Properties predicted by machine learning for possibly hypothetical materials (not first-principles results):

ML-r²SCAN+rVV10 run on ErTlO2 in R-3m, calculated at 300 K finished: lattice thermal conductivity at a crystallite size of 100 nm = 4 W m-1 K-1
ML-DFT (r2SCAN) run on BaSi4O9 in P321, calculated at 300 K finished: lattice thermal conductivity at a crystallite size of 100 nm = 4.3 W m-1 K-1
ML-DFT (r2SCAN) run on BaB2S4 in Cc, at 300 K finished: lattice thermal conductivity at a crystallite size of 100 nm = 1.2 W m-1 K-1
ML-r²SCAN+rVV10 run on CdZnPa2CaS7O in P21, calculated at 300 K finished: lattice thermal conductivity at a crystallite size of 100 nm = 1.0 W m-1 K-1
ML-DFT (r2SCAN) run on Nd2LiClO3 in Immm, calculated at 300 K finished: lattice thermal conductivity at a crystallite size of 100 nm = 2.7 W m-1 K-1
ML-DFT (r2SCAN) run on NdSrSN in Pca21, calculated at 300 K finished: lattice thermal conductivity at a crystallite size of 100 nm = 3.6 W m-1 K-1
ML-r²SCAN+rVV10 run on Sr3Si2O9H4 in P31m, calculated at 300 K finished: lattice thermal conductivity at a crystallite size of 100 nm = 1.7 W m-1 K-1
ML-DFT (r2SCAN) run on Mg11C2N10 in P42/mnm, calculated at 300 K finished: lattice thermal conductivity at a crystallite size of 100 nm = 5 W m-1 K-1